Estimates, from a fitted model

For each compound: ML-estimated Poisson's ratio ν; ML-estimated formation enthalpy [eV/atom]; ML-estimated bulk modulus [GPa]; ML-estimated volume per atom [Å³/atom]; ML-estimated melting point [kelvin]
Rh₀.₂Pt₀.₈ | 0.37, 0.03, 265, 14.8, 1820
Mg₃Sb₁.₄₉₂₅Bi₀.₃₉₈Cr₀.₀₉₉₅Te₀.₀₁ | 0.34, -0.45, 44.1, 26, 1198
Cs₀.₉Rb₀.₁F | 0.31, -2.9, 25.2, 27, 928
BaIn2NiGe2O9 | 0.30, -2.1, 98, 13.7, 1840
Cs₂F₃Ge₂Zr₃ | 0.26, -2.0, 48.7, 22, 1392
ZrHf4InN4 | 0.25, -1.6, 205, 13.8, 2561
LaDy3Ge3 | 0.24, -0.9, 73, 25, 1881
Mg₃Sb₀.₂₄₈₈As₀.₇₄₆₂Bi₀.₉₉₅Te₀.₀₁ | 0.32, -0.50, 47.0, 25, 1219
C₉Ca₂Cr₆Ho₆Si | 0.24, -0.48, 133, 14.2, 2020
hexagonal GaOSe₂ [P6₃/mmc] | 0.25, -0.8, 27.9, 22, 814
FeGeHo | 0.27, -0.62, 104, 18.1, 1695
Ti3Hf2In3Tl2 | 0.26, -0.22, 94, 20, 1548
Fe₂Hf₀.₉₃Nb₀.₀₇ | 0.26, -0.27, 170, 14.4, 2038
YCu₀.₉₂Ag₀.₀₈ | 0.30, -0.21, 71, 21, 1209
Ba₂BrN | 0.30, -1.5, 40.6, 29, 1394
tetragonal GaNi₂SbZr₂ [I4̄2d] | 0.27, -0.79, 129, 17.9, 1663